ML estimates for real and hypothetical materials.

Calculations on Sr2MgPdO5 (space group Cmc21) with ML-r2SCAN yield an effective mass of a hole (m*h) of 3.01 mₑ.
Calculations on Sr2Ag2O3 (space group Fddd) with ML-r2SCAN yield an effective mass of a hole (m*h) of 2.03 mₑ.
With ML-r2SCAN+rVV10, we obtain for Rb2NaRhCl6 (space group P-3m1) an effective mass of a hole (m*h) of 5.3 mₑ.
With ML-r2SCAN+rVV10, without spin-orbit coupling, averaged at 300 K, over all directions, we obtain for Ag2AsPS4 (space group Fmm2) an average hole effective mass of 1.08 mₑ.
Calculations on SrGe3Se4 (space group Pm) with ML-r2SCAN+rVV10 yield an effective mass of a hole (m*h) of 0.48 mₑ.
Calculations on CsSc9Hf5S24 (space group P2/m) with ML-r2SCAN+rVV10 yield an effective mass of a hole (m*h) of 1.24 mₑ.
With ML-r2SCAN+rVV10, we obtain for TlLi2ICl2 (space group P21/m) an effective mass of a hole (m*h) of 1.52 mₑ.
Calculations on Sr4In4S11 (space group Pm) with ML-r2SCAN yield an effective mass of a hole (m*h) of 2.56 mₑ.
Calculations on C13H17BrFe4Hf3 (space group P-1) with ML-r2SCAN+rVV10 yield an effective mass of a hole (m*h) of 22.7 mₑ.
Calculations on C8H3AsOS2 (space group P21/c) with ML-r2SCAN+rVV10 yield an effective mass of a hole (m*h) of 4.2 mₑ.
With ML-r2SCAN+rVV10, we obtain for Rb3NbS4 (space group Pnma) an effective mass of a hole (m*h) of 3.9 mₑ.
With ML-HSE06 with spin-orbit coupling where it matters, averaged at 300 K, over all directions, we obtain for Li2HgBr4 (space group Cm) an average hole effective mass (HSE06) of 1.61 mₑ.
Calculations on CaAl2SiS6 (space group P-1) (carriers: holes) with ML-HSE06 with spin-orbit coupling where it matters, averaged at 300 K, over all directions yield an average hole effective mass (HSE06) of 1.65 mₑ.
With ML-HSE06 with spin-orbit coupling where it matters, averaged at 300 K, over all directions, we obtain for Mg2ScInAg2Te6 (space group C2221) (carriers: holes) an average hole effective mass (HSE06) of 0.60 mₑ.
With ML-r2SCAN+rVV10, we obtain for Ac2Zn4Te4S3 (space group Amm2) an effective mass of a hole (m*h) of 0.58 mₑ.
Calculations on Cd2Sc2O2Se3 (space group C2/m) with ML-r2SCAN yield an effective mass of a hole (m*h) of 0.60 mₑ.